Read every value below as a machine-learned estimate of what the stated method would give, not as a calculation or measurement. Some random noise has been added.

Note that the ML-HSE06 defect-pair binding energy for interstitial Al in the first coordination shell of Cd occupying one Ge site in germanium (remark: all defects neutral) is 2.0 eV.
The entry for Br occupying one Si site and P at a site normally held by Si side by side in SiGe, ordered as zinc blende (the real alloy is random) records the ML-HSE06 pairing energy (isolated neutral defects minus neutral pair, positive if bound) as 0.90 eV.
Next is the Cu(111)/HfSiO4(100) (zircon structure) interface with 7.7e14 O atoms per square centimetre (remark: this method failed a lab check: a work of adhesion's change between two substrates), where ML-r2SCAN+rVV10 puts the relaxed separation work (lower of the values for leaving the impurity on the film or on the substrate) at 1.58 J/m².
The ML-HSE06 number for the pair stabilization energy (energy saved by combining two neutral defects into a neutral complex) of Be at a site normally held by Ge with a single O interstitial as its nearest neighbour in Ge is 1.4 eV.
ML-HSE06 puts the neutral complex binding energy for Ta substituting for Ge and a single Zr atom replacing Ge on neighbouring sites in germanium at 2.07 eV.
The work of adhesion (energy per area to part the interface into relaxed surfaces, leaving the impurity where the energy is lower) that ML-r2SCAN+rVV10 assigns to the RuAl(110)-on-YF3(001) (β-YF3 structure) interface carrying B at an areal density of 8.0 nm^-2 (remark: this method failed a lab check: a work of adhesion's change between two substrates) is about 0.4 J/m².
Using ML-HSE06, we find that the binding energy (separated minus paired, all defects neutral) for an extra Pd atom between lattice sites and La occupying one Hf site side by side in Hf0.5Zr0.5O2 in hafnia's polar orthorhombic form, with Hf and Zr in alternate (001) planes is 4.61 eV.
Method: ML-HSE06; property: pairwise binding energy; structure: a vacant Ge site and the As_Si substitutional defect on neighbouring sites in SiGe, ordered as zinc blende (the real alloy is random) (remark: all defects neutral); value: 1.9 eV.
